Surrogate-model predictions

| Crystal | Symmetry | System | Theory | Remark | Result |
|---|---|---|---|---|---|
| monoclinic ordered Hf0.5Zr0.5O2 | #7 | vacancy-Al pair (VO–AlHf), an ordered alloy | ML-predicted hybrid DFT (HSE06) | - | complex binding energy (energy cost of separating the pair) for (Al_Hf–Vac_O)¹⁻ formed from Al_Hf¹⁻ + Vac_O⁰ 0.21 eV |
| 4H-SiC | - | interstitial N diffusion, q = +1 | estimated DFT (r2SCAN) | - | migration barrier 2.43 eV |
| cubic magnesium oxide (MgO) | #225 | Mn-Ge pair (Mn_i–Ge_Mg) | ML-predicted hybrid DFT (HSE06) | - | complex binding energy (energy cost of separating the pair) for p-type limit, E_F = E_v -2.71 eV |
| monoclinic HfO2 | #14 | O-Al pair (O_i–Al_Hf) | ML-predicted hybrid DFT (HSE06) | shallow levels aren't counted | (0/1-) acceptor level below the conduction band 4.21 eV |
| sapphire (Al2O3) | - | W-Ti pair (WAl–TiAl) | surrogate hybrid DFT (HSE06) | shallow levels aren't counted | (4+/3+) transition level above the valence band 1.99 eV |
| β-Ga2O3 | #12 | Si-Hf pair (SiGa–HfGa) | ML-hybrid DFT (HSE06) | - | complex binding energy (energy cost of separating the pair) for E_F = E_v + E_g/2 -0.28 eV |
| h-BN | #194 | Sn-Si pair (SnB–SiB) | ML-predicted hybrid DFT (HSE06) | - | complex binding energy (energy cost of separating the pair) for (Si_B–Sn_B)¹⁺ formed from Si_B⁰ + Sn_B¹⁺ 0.37 eV |
| tetragonal SrTiO3 | I4/mcm | Mo on Sr's site next to Y on Ti's site | ML-predicted hybrid DFT (HSE06) | - | complex binding energy (energy cost of separating the pair) for (Mo_Sr–Y_Ti)¹⁺ formed from Mo_Sr²⁺ + Y_Ti¹⁻ 0.21 eV |
| monoclinic ZrO2 | P21/c | Mo on Zr's site next to a vacancy of O | ML-hybrid DFT (HSE06) | shallow levels aren't counted | (3+/2+) triple donor level below the conduction band 2.47 eV |
| hexagonal GaN | - | Li-Sr pair (Li_i–Sr_Ga) | estimated hybrid DFT (HSE06) | shallow levels aren't counted | (1+/0) donor level above the valence band 0.33 eV |
| GaSb | F-43m | Co migration by the interstitial mechanism, zinc-blende, charge +2 | estimated hybrid DFT (HSE06) | - | migration barrier 0.51 eV |
| c-Si | - | Ni-Mn pair (Ni_i–Mn_i) | ML-estimated hybrid DFT (HSE06) | shallow levels aren't counted | (1+/0) donor level above the valence band 0.94 eV |
| zinc-blende SiGe | F-43m | vanadium (V, which isn't a vacancy) on Si's site next to vanadium (V, which isn't a vacancy) on Si's site, an ordered alloy | ML-estimated hybrid DFT (HSE06) | - | complex binding energy (energy cost of separating the pair) for (vanadium_Si–vanadium_Si)²⁻ formed from vanadium_Si¹⁻ + vanadium_Si¹⁻ -0.11 eV |
| zincite (ZnO) | - | Cl-Be pair (Cl_i–Be_i) | ML-estimated hybrid DFT (HSE06) | - | complex binding energy (energy cost of separating the pair) for (Be_i–Cl_i)³⁺ formed from Be_i²⁺ + Cl_i¹⁺ -0.75 eV |
| bixbyite In2O3 | - | interstitial P diffusion, q = +1 | ML-estimated DFT (r2SCAN) | - | migration barrier 1.64 eV |
| alpha-quartz SiO2 | #154 | vacancy-Re pair (VO–ReSi) | estimated hybrid DFT (HSE06) | - | complex binding energy (energy cost of separating the pair) for (Re_Si–Vac_O)¹⁻ formed from Re_Si¹⁻ + Vac_O⁰ 1.72 eV |